# Predictions of a model fitted to DFT for real and hypothetical materials

Tl3SCl (C2/m) by ML-r2SCAN+rVV10 -> hole mass 0.48 m_e
Bi3Mn4BP2O15 (R3c) by ML-r2SCAN+U, with HSE06's ε∞ -> static dielectric constant 18.6